Estimates from a network trained on simulations for materials that may not exist (not calculations):

Task: estimate the ML-r2SCAN+rVV10 result for monoclinic Cs7In9Bi2Au2 (space group P2_1/c, no. 14).
Answer: shear modulus 7.3 GPa

Q: What does ML-r2SCAN give for tetragonal Y3Ag2In (space group P4/mmm, no. 123)?
A: The formation energy is -0.43 eV/atom.

Task: estimate the ML model of the study of a defect (r2SCAN+rVV10, against HSE06's band edges) result for As on W's site in WSe2 (space group P63/mmc) (remark: further charges may be stable).
Answer: defect's formation energy in mid-gap, under the growth that favours it 2.96 eV

Q: What does ML-r2SCAN+rVV10 give for Cr(110) in contact with B-terminated VB2(0001) (remark: this method failed a lab check)?
A: The work of separation is 5.18 J/m².

Task: estimate the ML model of the study of a defect (r2SCAN, against HSE06's band edges) result for Zn on Ga's site in InGa3N4 (space group P-43m) (remark: further charges may be stable).
Answer: defect's formation energy in mid-gap, under the growth that favours it 1.48 eV

Q: What does ML-r2SCAN give for orthorhombic Pd5CuMn2 (space group Pbam, no. 55)?
A: The resistivity at 300 K is 8.3 μΩ cm.

Task: estimate the ML-r2SCAN result for ZnTe(110) with a MoP overlayer.
Answer: interface energy 1.47 J/m²

Q: What does ML-r2SCAN give for monoclinic Ca2Ti3Ga9 (space group C2/c, no. 15)?
A: The plasma frequency is 2.25 eV.

Task: estimate the ML-r2SCAN result for crystalline Ti3MoC4 on amorphous Al2O3 with 2 O/nm² between them (remark: a learned potential made the glass; this method failed a lab check).
Answer: effective work function 4.85 eV

Task: estimate the ML-r2SCAN+rVV10 result for orthorhombic Cs8MgBi3S12 (space group Pmc2_1, no. 26) (remark: without LO-TO splitting).
Answer: highest zone-center phonon 416 cm-1

Q: What does ML-HSE06 give for Ga7Al24WO32 (space group P1)?
A: The estimated band gap is 0.46 eV.

Task: estimate the ML-r2SCAN+rVV10 result for amorphous La33In18As42Se7 (remark: a learned potential made the glass).
Answer: Young's modulus 48.9 GPa

Task: estimate the ML-r2SCAN result for the (013) surface of Ba2Bi2Te5 (space group P212121).
Answer: ionization potential 4.76 eV

Q: What does ML-r2SCAN give for Ca5LaMgRh5 (space group P3m1)?
A: The plasma frequency is 2.92 eV.

Task: estimate the ML-r2SCAN+rVV10 with HSE06 band edges result for the sulvanite-type Cu3TaTe4(100)/tetragonal CuGaSe2(101) heterointerface.
Answer: valence offset (film less substrate) 0.25 eV

Task: estimate the ML-r2SCAN+rVV10 result for the (001) facet of triclinic RbTmAl6CdTe3S9 (space group P-1, no. 2) (from the bulk band edges) (remark: 4f levels left out).
Answer: ionization potential 5.12 eV